Estimates, from a fitted model

For each compound: ML-estimated hardness [HV]; ML-estimated formation enthalpy [eV/at.]; ML-estimated thermal conductivity λ [W m⁻¹ K⁻¹]
SrFe0.2Ni1.8 (space group Fd-3m), 389 -0.08 11.7